# Machine-learning estimates for possibly hypothetical materials (not calculations)

We ran ML-r2SCAN on the (13-1) surface plane of Al13 O20 (space group #12) and found that its surface energy is 1.42 J/m2. When Mg4 Mo5 (space group #139) is calculated with ML-r2SCAN, the bulk modulus is 97 GPa. We ran ML-r2SCAN+rVV10 on Bi2Ti4O11 (201) (C2/c) with a KNO3 (11-20) (R3m) overlayer (remark: this method failed a lab check) and found that its work of separation is 0.51 J/m². When a neutral Rh vacancy in Li7Sc2Sn4Rh4 (space group Pm) (Rh-rich) is calculated with ML-r2SCAN, the formation energy is 1.10 eV. We ran ML-r2SCAN+rVV10 on the B-terminated ReB2 (0001)/Ir (001) interface (remark: this method failed a lab check) and found that its work of separation is 4.39 J/m². We ran ML-r2SCAN on Mg2 Na3 O6 Sb1 (space group #12) and found that its electron effective mass is 0.42 m_e. We ran ML-r2SCAN+rVV10 with HSE06 band edges on monolayer SnO on Sb(01-12) (remark: this method failed a lab check) and found that its electron barrier is 1.90 eV. When BaSrCd10Sb4P4 (space group P-1) is calculated with ML-r2SCAN, the electronic permittivity is 14.6. We ran ML-r2SCAN+rVV10 on SiGeOxNy glass (Si:Ge = 62:38, O:N = 80:20) (remark: a learned potential made the glass) and found that its density is 3.06 g/cm³. When the (111) surface plane of Al1 Mn8 (space group #69) is calculated with ML-r2SCAN, the work function is 3.83 eV. When the Ca0.5Pb0.5Zr0.25Ti0.75O3/BaHf0.75Sn0.25O3 interface, coherently strained to (001)-oriented NdScO3 is calculated with an ML model of a dielectric-dependent hybrid with spin–orbit coupling (remark: this method failed a lab check), the hole barrier from the first layer into the second is 1.68 eV. When Re solute in Ni at 400 K is calculated with ML-r2SCAN, the free energy of segregation to grain boundaries is -0.16 eV.